HfO2 (hafnium oxide) (space group P2_1/c, No. 14), O monovacancy / ML-PBE0 (remark: further charges may be stable) / transition level above valence band (+1/0): 4.50 eV
FrTl(SeO4)2 (space group R-3), Tl vacancy / ML-HSE06 (remark: further charges may be stable) / transition level above valence band (+1/0): 1.65 eV